Surrogate-model predictions

crystal & symmetry & case & functional & result \\
\hline
α-Al2O3 & - & substitutional Li on the Al site with the C-on-Al substitution as its nearest neighbour & ML-predicted HSE06 & pair binding energy at total charge -7 -1.24 eV \\
zinc-blende GaAs & - & Si on the Ga sublattice as a nearest neighbour of Cl substituting for As & ML-HSE06 & binding energy (positive if they attract) (Fermi level at the conduction band's bottom) 0.59 eV \\
cubic InP & F-43m & substitutional Be on the In sublattice next to substitutional C on the P sublattice & ML-estimated HSE06 & complex binding energy, Be_In(-1) + C_P(-1) + 3 h⁺ → Be_In–C_P(+1) 0.16 eV \\
α-quartz SiO2 & P3221 & Re in place of one Si atom paired with a Cu interstitial & ML-predicted HSE06 & pair binding energy at total charge +3 -1.28 eV \\
beta-Si3N4 & P63/m & Nb at a site normally held by Si in the first coordination shell of a single C interstitial & estimated HSE06 & binding energy (positive if they attract) (Nb_Si(0) + C_i(-2) → Nb_Si–C_i(-2)) 1.84 eV \\
rhombohedral LaAlO3 & - & extra O atom between lattice sites directly beside Sn at a site normally held by La & ML-HSE06 & binding energy of the pair in charge state -1 1.14 eV \\
hexagonal GaN & - & single Y atom replacing Ga and one Li atom in place of a host Ga atom side by side & ML-HSE06 & binding energy (Fermi level at the conduction band's bottom) 0.16 eV \\
rutile GeO2 & P42/mnm & C occupying one O site and N at a site normally held by O on neighbouring sites & ML-HSE06 & binding energy of the pair in charge state -2 -0.29 eV \\